A fitted model's guesses for materials that may not exist (not calculations).

With ML-r2SCAN, we obtain for BaZnB₂O₅ (C2) (at 300 K) a phonon frequency below which 90% of the heat is carried of 117 cm-1.

With ML-r2SCAN+U+rVV10 shifted to the HSE06 gap, we obtain for Cs₄Sr₂TlInCl₁₂ (P1̄) a direct absorption edge (α = 1 μm⁻¹) of 4.72 eV.

With ML-r2SCAN+rVV10, we obtain for Hf₃GaN (Cmcm) a density of states at the Fermi level of 0.457 per eV per atom.

Calculations on NiCoSnS₄ (P2₁) with ML-r2SCAN+rVV10 yield a ν of 0.283.